Estimates, from a fitted model

For each compound: ML-estimated lattice parameter a [Å]; ML-estimated bulk modulus K [GPa]; ML-estimated Debye temperature [K]; ML-estimated formation enthalpy [eV atom⁻¹]
P4/nmm NbSiP: 3.444 185 594 -0.79
Fd-3m Er2MnS4: 10.92 75 264 -1.9
I4/mmm CaCo$_{1.1856}$Pt$_{0.0494}$Ir$_{0.665}$As$_2$: 4.061 78 250 -0.66
F$\bar{4}$3m ZrCu$_{2.22}$Ag$_{2.78}$: 7.02 127 280 -0.08
Fd$\bar{3}$m Pt$_3$S$_4$: 8.80 102 265 -0.37
P6/mmm CeZn5FeGe6: 6.47 89 317 -0.23
P$\bar{6}$2m InTbSe: 5.046 62 214 -1.3
Fm-3m Pt9S2Se6: 7.45 132 214 -0.32